Surrogate-model predictions

Crystal & Space group & Case & Theory & Result \\
\hline
monoclinic HfO$_2$ & P2$_1$/c, #14 & complex formed by a Co interstitial defect and a substitutional Al impurity at the Hf site & ML-HSE06 & complex binding energy for $\mathrm{Al_{Hf}}$ (q = -1) + $\mathrm{Co_{i}}$ (q = +2) ⇌ ($\mathrm{Al_{Hf}}$–$\mathrm{Co_{i}}$) (q = +1) (positive means attraction) 1.36 eV \\
4H-SiC & - & complex formed by a C-site vacancy and a substitutional In impurity at the Si site & estimated HSE06 & complex binding energy for $\mathrm{In_{Si}}$ (q = -1) + $\mathrm{V_{C}}$ (q = +1) ⇌ ($\mathrm{In_{Si}}$–$\mathrm{V_{C}}$) (q = 0) (positive means attraction) 2.35 eV \\